Values estimated by a neural network for real and hypothetical materials (not first-principles results):

intermetallic K4Ba3Mg4Au6 (space group I-43m, cubic) by ML-r²SCAN -> bulk over shear modulus 3.05
Ti3N2 (space group I4/mmm) by ML-r2SCAN+rVV10 -> bulk over shear modulus 1.81
Fr2Be3S4 (space group Ibam) by ML-r²SCAN -> bulk over shear modulus 1.67
magnesium iridium phosphide (Mg3Ir20P6) (space group P2_1/c, monoclinic) by ML-r²SCAN -> bulk over shear modulus 2.67
BaCu5P2 (space group Immm) by ML-r²SCAN -> bulk over shear modulus 2.23
zirconium selenide (ZrSe4) (space group P4/mcc, tetragonal) by ML-r2SCAN+rVV10 -> bulk over shear modulus 1.41
Y3SiN4 (space group Cmmm, orthorhombic) by ML-r²SCAN -> bulk over shear modulus 1.55
cobalt gallium arsenide (Co2GaAs) (space group P4/mmm, tetragonal) by ML-r²SCAN -> bulk over shear modulus 3.09
LiCo2As3O10 (space group P2_1/m, monoclinic) by ML-r2SCAN+U -> bulk over shear modulus 2.06
intermetallic CrNi4Rh (space group F-43m, cubic) by ML-r²SCAN -> bulk over shear modulus 1.84
Nd3Ni6Ga2 (space group Im-3m) by ML-r²SCAN -> bulk over shear modulus 2.17
scandium vanadium silicide (Sc2V3Si) (space group P6_3/mmc, hexagonal) by ML-r²SCAN -> bulk over shear modulus 2.06
CaRuGa2 (space group P21/m) by ML-r²SCAN -> bulk over shear modulus 2.25
intermetallic V10CrFeNi4 (space group Pm, monoclinic) by ML-r²SCAN -> bulk over shear modulus 1.95
ScNi2Al (space group Fm-3m) by ML-r²SCAN -> bulk over shear modulus 2.19
neodymium iridium antimonide (NdIr2Sb2) (space group P4/nmm, tetragonal) by ML-r²SCAN -> bulk over shear modulus 4.27
Ge2TiRh5B2 (space group P4/mbm, tetragonal) by ML-r²SCAN -> bulk over shear modulus 2.78
Mn3Sn3TeS2 (space group P3) by ML-r²SCAN -> bulk over shear modulus 1.86
ZrPd6Au (space group P4/mmm) by ML-r²SCAN -> bulk over shear modulus 3.09
C5H8LiSeO4 (space group P1, triclinic) by ML-r2SCAN+rVV10 -> bulk over shear modulus 2.03
intermetallic TiIr5Co4 (space group P4/mmm, tetragonal) by ML-r²SCAN -> bulk over shear modulus 1.97
V2PbC (space group P63/mmc) by ML-r²SCAN -> bulk over shear modulus 1.89
ScNi2RuO (space group P4/mmm) by ML-r²SCAN -> bulk over shear modulus 2.60
intermetallic Sr3TiAg5 (space group F-43m, cubic) by ML-r²SCAN -> bulk over shear modulus 2.70